1. Sr2FeB6O12 [R-3], (31-42) surface, from the bulk band edges: ML-DFT-HSE06 ionization energy 5.35 eV
2. AgNaO2 [C2/m]: ML-DFT-r2SCAN hole mass 2.46 m_e
3. HfSn on InGaAs2(001): ML-DFT-r2SCAN interface energy 0.11 J/m²
4. ZnS [P63mc], (11-20) surface: an ML model of the study of adsorption in HSE06+D4 (starting from r2SCAN's structures) adsorption energy of OH by HSE06+D4 1.57 eV
5. monolayer Bi2Te3 on ZrTe2: ML-r2SCAN+rVV10 with HSE06 band edges (remark: this method failed a lab check) electron barrier -0.07 eV
6. TlBTe2 [I4/mcm]: ML-r2SCAN+rVV10 mean electron mass 0.34 m_e
7. Cr7MoO32Sr8 [P1], N substituting for O: ML-DFT-HSE06 (remark: further charges may be stable) transition level above valence band (0/-1) 2.31 eV
8. (010)-oriented FNb3O7 surface [Cmmm], from the bulk band edges: ML-DFT-r2SCAN ionization energy 7.34 eV
9. amorphous La46Zr28Sr21Cu5 oxide: ML-r2SCAN with HSE06's shift (remark: a learned potential made the glass; this method failed a lab check) predicted Tauc gap 4.69 eV
10. InxAl1−xSb (x = 0.1875)/AlAs heterojunction, (001) orientation, at the in-plane lattice constant of InAs: ML-HSE06 with spin–orbit coupling (remark: this method failed a lab check) hole barrier from the first layer into the second 0.61 eV
11. HgMgP4Si2 [I-4], interstitial H, at the chemical potential limit most favorable to the defect: ML-r2SCAN with HSE06 band edges (remark: further charges may be stable) formation energy with Fermi level in mid gap 1.35 eV
12. GaAs (100)/GeS2 (001) interface: ML-r2SCAN+rVV10 (remark: this method failed a lab check) work of separation 0.41 J/m²
13. Be5Au/ZnO (0001) interface: ML-r2SCAN with HSE06 band edges (remark: this method failed a lab check) electron barrier -0.95 eV
14. amorphous Ge50As12Al12Ga15S11: an ML model of a learned potential density 4.44 g/cm³
15. Cu2Sb/Si (100) interface: ML-DFT-r2SCAN interface energy 0.71 J/m²
16. C2Hf3PbScSn3 [Cmmm]: ML-DFT-r2SCAN bulk modulus 97 GPa
17. Rh, dilute Fe impurity: ML-DFT-r2SCAN heat of solution from its element -0.39 eV
18. (001)-oriented Ga3Hf4Rh2 surface [I4/mmm]: ML-RPBE adsorption energy of H by RPBE -0.08 eV
19. amorphous Mg64La22Si12Ti2 oxide: ML-DFT-HSE06 (remark: a learned potential made the glass) predicted gap with tail states 4.90 eV
20. MgSe (100)/Ag2GeS3 (010) interface: ML-r2SCAN+rVV10 (remark: this method failed a lab check) work of separation 0.55 J/m²
21. Al16GeO32Rb15 [P3m1]: ML-DFT-HSE06 energy of formation -2.55 eV/atom
22. MoNi3/diamond (100) interface: ML-DFT-r2SCAN interface energy 3.69 J/m²
23. (11-20)-oriented AlSbSeZn surface [R3m], from the bulk band edges: ML-r2SCAN+rVV10 ionization energy 5.04 eV
24. MgTe (10-10)/GeS (100) heterointerface: ML-r2SCAN+rVV10 with HSE06 band edges valence offset (film less substrate) -0.48 eV